Estimates, from a fitted model

For each compound: ML-estimated high-frequency dielectric constant; ML-estimated highest phonon frequency [cm⁻¹]; ML-estimated Debye characteristic temperature [kelvins]
NaK₂I₂Cl₅ | 3.0, 260, 145
MnAsNO | 4.9, 860, 360
ZnBr | 4.2, 270, 158
TlRbS₂ | 5.0, 330, 158
Ti₂Sc₂O₇ | 5.2, 820, 656
Sn0.14Sb0.86Se (Fm-3m) | 26, 200, 195
GaLaSrS₄ | 5.5, 390, 268
BaCsF₃ | 2.1, 270, 220
CaCdCl4 | 3.0, 260, 204
InCl3 (Pnma) | 3.2, 310, 167
Bi₂S₂.₉₅Se₀.₀₅ (Pnma) | 13, 290, 194
Cs₂F₃OY | 2.6, 510, 230
VLi₂PO₆ | 3.2, 1200, 526
CuBe₂Br₂O₂ | 3.6, 1000, 292
Na₃Sb₂Br₉ | 4.0, 210, 145
Cu₈As₄WO₂₁ | 3.8, 980, 372
HgSb2 (I4122) | 23, 160, 147
Fe₄TlAl₆Se₁₄ | 6.2, 410, 220
Zn2C | 10, 440, 506
Be2ZnS3 | 5.1, 590, 514
Na3BiOF4 | 2.5, 570, 300
SnSc₃Na₃Te₇ | 9, 240, 205
Cd₆Al₃P₇ | 11, 400, 283
Bi₄Sn₂Sb₂S₄O₇ | 9, 530, 246